Estimates for ideal, clean interfaces

ML-r2SCAN+rVV10 predicts that Imm2 Cu2GeTe3(121) on Fd-3m LaPt2(111) has a work of separation of 2.5 J/m2.
ML-r2SCAN+rVV10 gives R3̄m RbNdO₂(101̄4) on top of F4̄3m ScAuSn(110) a work of separation of 1 J/m2.
ML-r2SCAN+rVV10 gives P6₃/mmc titanium aluminum carbide 312 (0001) on top of R3̄ calcium stannate (0001) (remark: this method failed a lab check: work of separation) a work of separation of 2.9 J/m2.
ML-r2SCAN+rVV10 gives P6/mmm ThIr₅(101̄0) on top of I4₁/amd tin(100) a work of separation of 3 J/m2.
ML-r2SCAN+rVV10 predicts that V(110) on B-ended MoB2(0001) (rhombohedral MoB2 structure) (remark: this method has passed no lab check, and failed one on pairs that react) has a work of separation of 6.1 J/m2.
ML-r2SCAN+rVV10 predicts that F4̄3m boron nitride (110) on top of R3̄m barium hexafluorotitanate (101̄0) has a work of separation of 0.4 J/m2.
ML-r2SCAN+rVV10 gives R-3 MgPSe3(0001) on Pbcm PbO(100) a work of separation of 0.2 J/m2.
ML-r2SCAN+rVV10 gives Im3̄m tungsten(100) on top of P4₂/mnm zinc fluoride (100) (remark: this method failed a lab check: work of separation) a work of separation of 2.3 J/m2.
ML-r2SCAN+rVV10 predicts that P6₃/mcm Nb₅N₆(0001) on top of P6₃/mmc BaAgP(0001) (remark: this method failed a lab check: work of separation) has a work of separation of 1.8 J/m2.
ML-r2SCAN+rVV10 gives Fm3̄m Co₂MnGa(100) on top of P6₃/mmc cobalt(101̄0) a work of separation of 4.8 J/m2.
ML-r2SCAN+rVV10 predicts that I4/mmm strontium orthotitanate (001) on top of P3̄m1 Sm₂O₂Se(011̄1) has a work of separation of 0.9 J/m2.
ML-r2SCAN+rVV10 gives I4/mcm cobalt distannide (110) on top of P6₃/mmc gallium(II) sulfide (0001) (remark: this method failed a lab check: work of separation) a work of separation of 0.3 J/m2.
ML-r2SCAN+rVV10 predicts that Cmcm nickel monoboride (110) on top of Fd3̄m bismuth ruthenate (100) has a work of separation of 1.8 J/m2.
ML-r2SCAN+rVV10 gives Pm-3m YbHg(110) on Fm-3m Li2Se(111) (remark: this method failed a lab check: work of separation) a work of separation of 0.8 J/m2.
ML-r2SCAN+rVV10 gives the iron(110)/matlockite-type lanthanum oxychloride (001) interface (remark: this method failed a lab check: a work of adhesion's change between two substrates) a work of separation of 0.7 J/m2.
ML-r2SCAN+rVV10 gives I4/mcm ditantalum boride (101) on top of Pm3̄m HoMg(100) a work of separation of 3.3 J/m2.
ML-r2SCAN+rVV10 predicts that R-3m HgIn(01-12) on I4/mmm Pt2Si(100) has a work of separation of 2 J/m2.
ML-r2SCAN+rVV10 gives I4/mmm Pt2Si(101) on I41/amd YPO4(100) (remark: this method failed a lab check: work of separation) a work of separation of 0.6 J/m2.
ML-r2SCAN+rVV10 predicts that Cmc21 WP2(010) on Pnma SrCaGe(100) (remark: this method failed a lab check: work of separation) has a work of separation of 1.6 J/m2.
ML-r2SCAN+rVV10 predicts that P6̄m2 molybdenum phosphide (0001) on top of Pm3̄m TbHg(100) has a work of separation of 3.8 J/m2.
ML-r2SCAN+rVV10 predicts that P6₃/mmc nickel antimonide (0001) on top of P6₃/mmc cobalt(101̄1) has a work of separation of 3.5 J/m2.
ML-r2SCAN+rVV10 gives Pnma Sr₂Sn(001) on top of F4̄3m indium phosphide (100) a work of separation of 1.3 J/m2.
ML-r2SCAN+rVV10 gives P63/mmc NiSb(10-11) on F-43m CuI(100) (remark: this method failed a lab check: work of separation) a work of separation of 1 J/m2.
ML-r2SCAN+rVV10 predicts that I4/mcm Ta2B(101) on Pm-3m SrTiO3(100) (remark: this method failed a lab check: work of separation) has a work of separation of 3 J/m2.